NbZn2CdB2RhO10 (P1) was studied in ML-HSE06+D3, where its enthalpy of formation equals -1.96 eV atom⁻¹. Within ML-r2SCAN, quasi-harmonic to first order, yttrium ultraphosphate (Pnma) is found to have an α_V/3 at 300 K (r2SCAN) of 6.9 ppm/°C.